P42/mnm ZnSb2O6(100) on R-3 MgPdF6(01-12) | ML-r2SCAN+rVV10 | shortest nearest-neighbor distance across the interface: 1.96 Å
Fm-3m titanium carbide (100) grown on P6_3/mmc Ta2AlC(0001) | ML-r2SCAN+rVV10 | shortest nearest-neighbor distance across the interface: 2.20 Å
P42/mnm TiO2(100) on Imma Zn2SnO4(010) [spinel (110)] | ML-r2SCAN+rVV10 | shortest nearest-neighbor distance across the interface: 1.87 Å
Fd-3m Pd13Te3(111) grown on Fm-3m copper(111), lattice match 4 | ML-r2SCAN+rVV10 | shortest nearest-neighbor distance across the interface: 2.47 Å
I41/a HfGeO4(001) on I-4 Ni3P(110) | ML-r2SCAN+rVV10 | shortest nearest-neighbor distance across the interface: 1.91 Å
P42/nmc HfO2(100) on Fm-3m HfO2(111) | ML-r2SCAN+rVV10 | shortest nearest-neighbor distance across the interface: 2.04 Å
P-31m ditantalum nitride (11-2-1) grown on P6_3mc aluminum nitride (11-20), lattice match 2 | ML-r2SCAN+rVV10 | shortest nearest-neighbor distance across the interface: 2.01 Å
Fd-3m cobalt chromite (100) grown on I4/mmm barium peroxide (110) | ML-r2SCAN+rVV10 | shortest nearest-neighbor distance across the interface: 1.92 Å
I4/mmm Ca4P2O(001) on R-3c LaAlO3(01-12) | ML-r2SCAN+rVV10 | shortest nearest-neighbor distance across the interface: 2.19 Å
P-3m1 MgI2(0001) on F-43m AlP(110) | ML-r2SCAN+rVV10 | shortest nearest-neighbor distance across the interface: 3.74 Å
Pm-3m ScRh3(100) on P21/c La2Si2O7(011) | ML-r2SCAN+rVV10 | shortest nearest-neighbor distance across the interface: 2.13 Å
Fd-3m ScNi2(100) on P21/c HfO2(11-1) | ML-r2SCAN+rVV10 | shortest nearest-neighbor distance across the interface: 2.00 Å
Pm-3m Ba3SnO(100) grown on P3_121 germanium dioxide (10-10) | ML-r2SCAN+rVV10 | shortest nearest-neighbor distance across the interface: 2.45 Å
Pca21 ZrO2(110) on Fddd InOF(100) | ML-r2SCAN+rVV10 | shortest nearest-neighbor distance across the interface: 2.01 Å
F-43m indium arsenide (110) grown on I4_1/amd titanium dioxide (112) | ML-r2SCAN+rVV10 | shortest nearest-neighbor distance across the interface: 2.21 Å
P63/mmc InSe(0001) on Pm-3m Ni3Si(100), fit 2 | ML-r2SCAN+rVV10 | shortest nearest-neighbor distance across the interface: 2.29 Å
P6_3/mmc nickel antimonide (10-10) grown on R-3m strontium orthovanadate (0001) | ML-r2SCAN+rVV10 | shortest nearest-neighbor distance across the interface: 3.16 Å
Fm-3m magnesium selenide (100) grown on R-3m Ba2PCl(0001), lattice match 2 | ML-r2SCAN+rVV10 | shortest nearest-neighbor distance across the interface: 2.45 Å
Pm-3n Nb3Au(110) grown on P6_3/mmc zirconium(10-11) | ML-r2SCAN+rVV10 | shortest nearest-neighbor distance across the interface: 2.72 Å
F-43m AgI(111)B on P21/c HfO2(10-1) | ML-r2SCAN+rVV10 | shortest nearest-neighbor distance across the interface: 2.19 Å
I4mm BST50(110) [perovskite (100)] grown on P2_13 zirconium oxysulfide (100), lattice match 2 | ML-r2SCAN+rVV10 | shortest nearest-neighbor distance across the interface: 2.01 Å
F-43m BP(110) on P63/mmc WSe2(0001) | ML-r2SCAN+rVV10 | shortest nearest-neighbor distance across the interface: 3.46 Å
Fm-3m Al(111) on Pm-3m LaMg(111), fit 2 | ML-r2SCAN+rVV10 | shortest nearest-neighbor distance across the interface: 2.81 Å
P4_2/mnm manganese dioxide (100) grown on P4_2/mnm magnesium fluoride (110) | ML-r2SCAN+rVV10 | shortest nearest-neighbor distance across the interface: 2.00 Å